Cl18 In2 Nb6 Ta1 (R-3, no. 148) / ML-r2SCAN+U / modulus of elasticity in shear 14.9 GPa
Au1 Ga1 Si1 (F-43m, no. 216) / ML-r²SCAN / predicted energy gap 0.00 eV
As2 Ge1 Ra2 (P2_1/c, no. 14), (010) face, from the bulk band edges / ML-r2SCAN+rVV10 / ionization potential (IP) 2.80 eV
Ba1 Mg5 Pt6 (Immm, no. 71) / ML-r²SCAN / formation energy per atom -0.76 eV atom⁻¹
ZrSc4NbIn3N3 (R-3m) / ML-r²SCAN / modulus of elasticity in shear 80 GPa
Pb2 Si3 Sn4 Ta1 (P-3m1, no. 164), (0001) face / ML-r2SCAN+rVV10 / workfunction 4.00 eV
I4/mmm In(110) on F-43m CdTe(110) / ML-r2SCAN+rVV10 (remark: this method failed a lab check) / ideal work of separation 0.51 J m⁻²
F-43m ErAuSn(100) on P42/mnm GeO2(110), fit 4 / ML-r2SCAN+rVV10 with HSE06 band edges (remark: 4f levels left out) / hole barrier from ErAuSn into GeO2 3.77 eV
face-centered cubic Al, dilute-limit Mo incorporation / ML-r²SCAN / enthalpy of solution from the pure element -0.88 eV
Gd1 N1 O4 (Cmme, no. 67) / ML-PBE0 / predicted energy gap 5.66 eV
Hf6 Rb1 S32 Sc13 (P2/m, no. 10) / ML-HSE06 / ε_inf 5.30
a-(SiO2)0.507(La2O3)0.239(Y2O3)0.157(Ta2O5)0.097 / ML-r²SCAN (remark: a learned potential made the glass) / formation energy -3.41 eV atom⁻¹